Machine-learning estimates, not calculations

| crystal | method | remark | W_sep [J/m^2] |
|---|---|---|---|
| tetragonal MoO2 (101)/α2-Ti3Al (0001) junction | estimated r2SCAN+rVV10 | - | 4.39 |
| CsCl-type HoHg (100)/cubic PbS (110) junction | estimated r2SCAN+rVV10 | this method failed a lab check: work of separation | 2.38 |
| P63/mmc CuS(0001) on F-43m GaP(110) | estimated r2SCAN+rVV10 | this method failed a lab check: work of separation | 0.74 |
| cubic LuRh2 (100)/orthorhombic TiSi (110) junction | estimated r2SCAN+rVV10 | - | 3.71 |
| Fd-3m LaPt2(111) on I-42m Cu2ZnGeSe4(103) | estimated r2SCAN+rVV10 | this method failed a lab check: work of separation | 1.88 |
| P-4m2 InGaP2(100) [zincblende (110)] on P63/mmc AgAlO2(10-10) | estimated r2SCAN+rVV10 | - | 0.82 |
| hexagonal SrPd5 (0001)/fcc Rh (110) junction | estimated r2SCAN+rVV10 | - | 3.94 |
| hexagonal Ti2GaC (0001)/WC-type MoP (0001) junction | estimated r2SCAN+rVV10 | - | 4.93 |
| chalcopyrite CaGeN2 (100)/trigonal MgI2 (0001) junction | estimated r2SCAN+rVV10 | - | 0.31 |
| fcc Ag (100)/hexagonal CaAgAs (10-10) junction | estimated r2SCAN+rVV10 | this method failed a lab check: work of separation | 1.72 |
| β′-TaRu (101)/bcc V (100) junction | estimated r2SCAN+rVV10 | - | 4.53 |
| rhombohedral Ni3Se2 (01-12)/tetragonal BiOI (001) junction | estimated r2SCAN+rVV10 | this method failed a lab check: work of separation | 0.23 |
| bcc Ta (110)/tetragonal NbAs (001) junction | estimated r2SCAN+rVV10 | - | 4.97 |
| hexagonal Hf5Ge3 (10-10)/α-Pa (101) junction | estimated r2SCAN+rVV10 | - | 3.71 |
| L12 VRh3 (100)/cubic MgAl2O4 (100) junction | estimated r2SCAN+rVV10 | this method failed a lab check: work of separation | 2.31 |
| hexagonal Ta2GaC (0001)/hexagonal VB2 (10-11) junction | estimated r2SCAN+rVV10 | - | 5.11 |
| orthorhombic BaB2Se6 (001)/tetragonal ZnSnP2 (110) junction | estimated r2SCAN+rVV10 | - | 0.33 |
| bcc K (111)/cubic BaO (100) junction | estimated r2SCAN+rVV10 | this method failed a lab check: work of separation | 0.2 |
| zinc-blende ZnTe (110)/tetragonal HfO2 (001) junction | estimated r2SCAN+rVV10 | - | 0.27 |
| film of Pb (001) on Nb2O5 (111) | estimated r2SCAN+rVV10 | this method failed a lab check: a work of adhesion's change between two substrates | 0.42 |
| P63/mmc Ti3SiC2(0001) on P-3m1 CaMg2N2(0001) | estimated r2SCAN+rVV10 | this method failed a lab check: work of separation | 1.57 |
| R32 Ni3S2(10-11) on C2/m AlWO4(20-1) | estimated r2SCAN+rVV10 | this method failed a lab check: work of separation | 0.61 |
| tetragonal Nb5Si3 (100)/hexagonal YB2 (10-11) junction | estimated r2SCAN+rVV10 | - | 3.13 |
| tetragonal CoSn2 (110)/1T-PdTe2 (0001) junction | estimated r2SCAN+rVV10 | - | 1.17 |
| tetragonal CuAl2 (110)/tetragonal Ta2Si (112) junction | estimated r2SCAN+rVV10 | - | 4.2 |
| Pnma SrIn2O4(001) on Pnma SrY2O4(001) | estimated r2SCAN+rVV10 | - | 2.51 |
| P4/mbm Mo3B2(100) on I41md NbP(001) | estimated r2SCAN+rVV10 | - | 4.38 |
| L12 VIr3 (111)/trigonal BaMg2As2 (0001) junction | estimated r2SCAN+rVV10 | this method failed a lab check: work of separation | 1.84 |
| cubic NbO (110)/trigonal SiO2 (10-11) junction | estimated r2SCAN+rVV10 | this method failed a lab check: work of separation | 2.57 |
| Pm-3m ErMg(111) on Pmmn RuB2(100) | estimated r2SCAN+rVV10 | - | 3.58 |
| orthorhombic Ca2SiO4 (010)/rhombohedral InF3 (01-12) junction | estimated r2SCAN+rVV10 | - | 1.99 |
| tetragonal TiAl (101)/trigonal BaZnO2 (0001) junction | estimated r2SCAN+rVV10 | this method failed a lab check: work of separation | 2.39 |